{"compound": "interface of Al0.8125Ga0.1875As0.875P0.125 with In0.6875Al0.3125As0.125P0.875, strained to GaAs (110)", "method": "ML-HSE06 + spin-orbit coupling", "remark": "this method failed a lab check", "valence band offset (Al0.8125Ga0.1875As0.875P0.125 relative to In0.6875Al0.3125As0.125P0.875) [eV]": -0.07}
{"compound": "interface of GaAs with Hg0.3125Zn0.6875Se0.375Te0.625, strained to InP (001)", "method": "ML-HSE06 + spin-orbit coupling", "remark": "this method failed a lab check", "valence band offset (GaAs relative to Hg0.3125Zn0.6875Se0.375Te0.625) [eV]": 0.08}
{"compound": "interface of MgxZn1−xO (x = 0.1875) with InxAl1−xN (x = 0.125), strained to Al0.1875Ga0.8125N (0001)", "method": "ML-HSE06 + spin-orbit coupling", "remark": "this method failed a lab check", "valence band offset (Mg0.1875Zn0.8125O relative to In0.125Al0.875N) [eV]": 0.41}
{"compound": "interface of Al0.25Ga0.75As0.875P0.125 with GaP1−xSbx (x = 0.4375), strained to GaAs (001)", "method": "ML-HSE06 + spin-orbit coupling", "remark": "this method failed a lab check", "valence band offset (Al0.25Ga0.75As0.875P0.125 relative to GaP0.5625Sb0.4375) [eV]": -0.52}
{"compound": "Al0.25Ga0.75Sb/AlAs on GaSb(110)", "method": "ML-HSE06 + spin-orbit coupling", "remark": "this method failed a lab check", "valence band offset (Al0.25Ga0.75Sb relative to AlAs) [eV]": 0.80}
{"compound": "interface of InAs with GaAs1−xSbx (x = 0.875), strained to GaAs (001)", "method": "ML-HSE06 + spin-orbit coupling", "remark": "this method failed a lab check", "valence band offset (InAs relative to GaAs0.125Sb0.875) [eV]": -0.66}
{"compound": "interface of In0.1875Al0.5625Ga0.25P with InxGa1−xAs (x = 0.3125), strained to GaP0.625Sb0.375 (001)", "method": "ML-HSE06 + spin-orbit coupling", "remark": "this method failed a lab check", "valence band offset (In0.1875Al0.5625Ga0.25P relative to In0.3125Ga0.6875As) [eV]": -0.74}
{"compound": "interface of Si1−xGex (x = 0.96875) with Si1−xGex (x = 0.5), strained to Si (001)", "method": "ML-HSE06 + spin-orbit coupling", "remark": "this method failed a lab check", "valence band offset (Si0.03125Ge0.96875 relative to Si0.5Ge0.5) [eV]": 0.51}
{"compound": "interface of InxAl1−xSb (x = 0.5625) with InxAl1−xSb (x = 0.625), strained to In0.5625Al0.4375Sb (001)", "method": "ML-HSE06 + spin-orbit coupling", "remark": "this method failed a lab check", "valence band offset (In0.5625Al0.4375Sb relative to In0.625Al0.375Sb) [eV]": -0.03}
{"compound": "interface of CdSe with ZnxMg1−xTe (x = 0.375), strained to CdTe (001)", "method": "ML-HSE06 + spin-orbit coupling", "remark": "this method failed a lab check", "valence band offset (CdSe relative to Zn0.375Mg0.625Te) [eV]": -0.14}
{"compound": "InAs/In0.125Al0.875As0.4375Sb0.5625 on In0.75Al0.25As(001)", "method": "ML-HSE06 + spin-orbit coupling", "remark": "this method failed a lab check", "valence band offset (InAs relative to In0.125Al0.875As0.4375Sb0.5625) [eV]": 0.01}
{"compound": "interface of InxGa1−xP (x = 0.125) with GaAs, strained to GaAs (110)", "method": "ML-HSE06 + spin-orbit coupling", "remark": "this method failed a lab check", "valence band offset (In0.125Ga0.875P relative to GaAs) [eV]": -0.36}
{"compound": "interface of MgSe with CdS1−xSex (x = 0.375), strained to GaAs (110)", "method": "ML-HSE06 + spin-orbit coupling", "remark": "this method failed a lab check", "valence band offset (MgSe relative to CdS0.625Se0.375) [eV]": -0.58}
{"compound": "GaAs0.5Sb0.5/Al0.5625In0.4375As0.25P0.75 on GaAs0.25P0.75(110)", "method": "ML-HSE06 + spin-orbit coupling", "remark": "this method failed a lab check", "valence band offset (GaAs0.5Sb0.5 relative to Al0.5625In0.4375As0.25P0.75) [eV]": 1.29}
{"compound": "interface of Hg0.5Cd0.3125Mg0.1875Se with InxAl1−xAs (x = 0.4375), strained to AlAs0.3125Sb0.6875 (001)", "method": "ML-HSE06 + spin-orbit coupling", "remark": "this method failed a lab check", "valence band offset (Hg0.5Cd0.3125Mg0.1875Se relative to In0.4375Al0.5625As) [eV]": -0.38}
{"compound": "interface of ZnSe with Al0.8125Ga0.1875As0.5625P0.4375, strained to GaP (110)", "method": "ML-HSE06 + spin-orbit coupling", "remark": "this method failed a lab check", "valence band offset (ZnSe relative to Al0.8125Ga0.1875As0.5625P0.4375) [eV]": -0.31}
{"compound": "interface of HgxZn1−xSe (x = 0.1875) with In0.375Al0.3125Ga0.3125P, strained to ZnSe (001)", "method": "ML-HSE06 + spin-orbit coupling", "remark": "this method failed a lab check", "valence band offset (Hg0.1875Zn0.8125Se relative to In0.375Al0.3125Ga0.3125P) [eV]": -0.02}
{"compound": "In0.625Ga0.375As/InAs0.5P0.5 on InAs0.25P0.75(001)", "method": "ML-HSE06 + spin-orbit coupling", "remark": "this method failed a lab check", "valence band offset (In0.625Ga0.375As relative to InAs0.5P0.5) [eV]": 0.18}
{"compound": "Ge/In0.25Al0.75As on InP(001)", "method": "ML-HSE06 + spin-orbit coupling", "remark": "this method failed a lab check", "valence band offset (Ge relative to In0.25Al0.75As) [eV]": 1.02}
{"compound": "interface of InxGa1−xAs (x = 0.25) with ZnxCd1−xSe (x = 0.9375), strained to Cd0.25Mg0.75Se (110)", "method": "ML-HSE06 + spin-orbit coupling", "remark": "this method failed a lab check", "valence band offset (In0.25Ga0.75As relative to Zn0.9375Cd0.0625Se) [eV]": 0.87}
{"compound": "interface of Si0.0625Ge0.875Sn0.0625 with In0.625Ga0.375As0.25P0.75, strained to Si0.375Ge0.625 (001)", "method": "ML-HSE06 + spin-orbit coupling", "remark": "this method failed a lab check", "valence band offset (Si0.0625Ge0.875Sn0.0625 relative to In0.625Ga0.375As0.25P0.75) [eV]": 0.85}
{"compound": "interface of GaAs with AlSb, strained to InAs (110)", "method": "ML-HSE06 + spin-orbit coupling", "remark": "this method failed a lab check", "valence band offset (GaAs relative to AlSb) [eV]": 0.03}
{"compound": "interface of InxGa1−xAs (x = 0.5625) with HgxCd1−xS (x = 0.6875), strained to MgS0.5Se0.5 (001)", "method": "ML-HSE06 + spin-orbit coupling", "remark": "this method failed a lab check", "valence band offset (In0.5625Ga0.4375As relative to Hg0.6875Cd0.3125S) [eV]": 0.75}
{"compound": "interface of In0.8125Ga0.1875As0.75Sb0.25 with MgS1−xSex (x = 0.6875), strained to GaSb (001)", "method": "ML-HSE06 + spin-orbit coupling", "remark": "this method failed a lab check", "valence band offset (In0.8125Ga0.1875As0.75Sb0.25 relative to MgS0.3125Se0.6875) [eV]": 1.94}
{"compound": "Si0.96875Sn0.03125/Si0.71875Ge0.28125 on Si0.90625Ge0.09375(001)", "method": "ML-HSE06 + spin-orbit coupling", "remark": "this method failed a lab check", "valence band offset (Si0.96875Sn0.03125 relative to Si0.71875Ge0.28125) [eV]": -0.16}
{"compound": "interface of ZnS1−xTex (x = 0.5625) with AlxGa1−xAs (x = 0.1875), strained to GaAs (001)", "method": "ML-HSE06 + spin-orbit coupling", "remark": "this method failed a lab check", "valence band offset (ZnS0.4375Te0.5625 relative to Al0.1875Ga0.8125As) [eV]": -0.16}
{"compound": "interface of AlP with Cd0.9375Mg0.0625S0.9375Te0.0625, strained to CdS0.75Te0.25 (110)", "method": "ML-HSE06 + spin-orbit coupling", "remark": "this method failed a lab check", "valence band offset (AlP relative to Cd0.9375Mg0.0625S0.9375Te0.0625) [eV]": 0.61}
{"compound": "interface of In0.9375Al0.0625As0.5P0.5 with InxAl1−xAs (x = 0.0625), strained to InP (001)", "method": "ML-HSE06 + spin-orbit coupling", "remark": "this method failed a lab check", "valence band offset (In0.9375Al0.0625As0.5P0.5 relative to In0.0625Al0.9375As) [eV]": 0.17}
{"compound": "interface of In0.125Ga0.875As0.8125P0.1875 with AlP, strained to AlAs0.75Sb0.25 (001)", "method": "ML-HSE06 + spin-orbit coupling", "remark": "this method failed a lab check", "valence band offset (In0.125Ga0.875As0.8125P0.1875 relative to AlP) [eV]": 0.76}
{"compound": "In0.375Al0.625N/In0.1875Al0.8125N on ZnO(0001)", "method": "ML-HSE06 + spin-orbit coupling", "remark": "this method failed a lab check", "valence band offset (In0.375Al0.625N relative to In0.1875Al0.8125N) [eV]": 0.27}
{"compound": "interface of GaAs1−xSbx (x = 0.875) with InxAl1−xAs (x = 0.625), strained to GaAs (001)", "method": "ML-HSE06 + spin-orbit coupling", "remark": "this method failed a lab check", "valence band offset (GaAs0.125Sb0.875 relative to In0.625Al0.375As) [eV]": 1.02}
{"compound": "interface of InxAl1−xAs (x = 0.9375) with InxAl1−xAs (x = 0.25), strained to InP (110)", "method": "ML-HSE06 + spin-orbit coupling", "remark": "this method failed a lab check", "valence band offset (In0.9375Al0.0625As relative to In0.25Al0.75As) [eV]": 0.45}